The numbers that follow are not calculations or measurements: all are machine-learned estimates of what the specified method would give. Some random noise has been added.

The interfacial segregation energy that ML-predicted DFT-r2SCAN assigns to the Ti/SiGe (001) heterointerface hosting interstitial zirconium (remark: an idealized interface) is -3.3 eV.
For an interface between ZrRh3 (relaxed from COD 1539035) and Si (001) containing zirconium at an interstitial site (remark: an idealized interface), the best-site segregation energy expected from ML-predicted DFT-r2SCAN is -2.9 eV.
The ML-predicted DFT-r2SCAN segregation energy (minimum dopant energy over interface sites minus its energy within the semiconductor) for the zinc-on-Si substitution placed at the Gd3Si5-on-SiGe (110) interface (remark: an idealized interface) is -1.40 eV.
The ML-predicted DFT-r2SCAN prediction for the interfacial segregation energy of a substitutional nitrogen atom at the buried interface of CoSi-covered Ge (001) (remark: an idealized interface) is -2.3 eV.
In the ML-predicted DFT-r2SCAN description of arsenic at a site normally held by Si where Hf2Cu meets Si (110) (remark: an idealized interface), the interfacial dopant segregation energy is -1.2 eV.
The table lists the ML-predicted DFT-r2SCAN bulk-to-interface segregation energy for the Be_Si substitutional defect at the interface that Si (111) forms with Ni3Ge (Cu3Au type) (remark: an idealized interface) as about -1.94 eV.
ML-predicted DFT-r2SCAN predicts the energy of segregation (dopant at the optimal interface site minus dopant in the semiconductor) for one carbon atom in an interstitial position where Pd2Ge (Fe2P type) meets SiGe (001) (remark: an idealized interface) to be -1.69 eV.
The ML-predicted DFT-r2SCAN best-site segregation energy (interface minus semiconductor interior) for nickel at an interstitial site at the buried interface of CoSi2-covered Si (111) (remark: an idealized interface) is -1.49 eV.
